amorphous Ni0.55Fe0.26N0.19 by ML-r2SCAN (remark: a learned potential made the glass) -> density 7.8 g/cm³
amorphous Cu71Sr16Ga13 oxide by ML-r2SCAN+rVV10 (remark: a learned potential made the glass) -> density 5.3 g/cm³
amorphous Nb46Ta35Hf10Al9 oxide by ML-r2SCAN+rVV10 (remark: a learned potential made the glass) -> density 5.7 g/cm³
amorphous Zn52W20Ge19Si9 oxide by ML-r2SCAN+rVV10 (remark: a learned potential made the glass) -> density 5.3 g/cm³